# Estimates from a network trained on simulations

We ran ML-r2SCAN on amorphous HfO<sub>2</sub> with a crystalline MoTiN<sub>2</sub> overlayer, with 2 interfacial O atoms per nm² (remark: a learned potential made the glass) and found that its rigid work of separation is 3.54 J m⁻².
When glassy Si<sub>0.56</sub>Mg<sub>0.3</sub>Sc<sub>0.14</sub>O<sub>0.815</sub>N<sub>0.543</sub> is calculated with ML-HSE06 (remark: a learned potential made the glass), the predicted E<sub>g</sub> including tail states is 4.14 eV.